| Compound | Symmetry | Functional | Energy separation between the two lowest conduction bands [eV] |
|---|---|---|---|
| CsNaTe | P2$_1$/m | ML-r²SCAN+rVV10 | 0.75 |
| CuCrAs2S6 | P21/c | ML-r²SCAN+rVV10 | 0.01 |
| CuLiCs$_2$H$_4$ | Fddd | ML-DFT-r2SCAN | 0.21 |
| SnPd$_3$Tl$_2$S$_6$ | P-3m1 | ML-DFT-r2SCAN | 0.51 |
| RhIn$_5$F$_8$ | I-4 | ML-DFT-r2SCAN | 0.60 |
| C12H18N4O6 | P21/c | ML-r²SCAN+rVV10 | 0.00 |
| thorium tritelluride (ThTe$_3$) | P2$_1$/m | ML-r²SCAN+rVV10 | 0.13 |
| Ac$_2$H$_2$TeS | P-3m1 | ML-DFT-r2SCAN | 0.91 |
| Ga$_{32}$SrBa$_7$O$_{56}$ | C2 | ML-DFT-r2SCAN | 1.45 |
| ZrRbF$_5$ | P-1 | ML-DFT-r2SCAN | 0.04 |
| Nb$_2$Mn$_3$Li$_3$BaO$_{14}$ | R3 | ML-DFT-r2SCAN | 0.18 |
| C$_8$H$_{18}$BrSrO$_2$SCu | P-1 | ML-r²SCAN+rVV10 | 0.19 |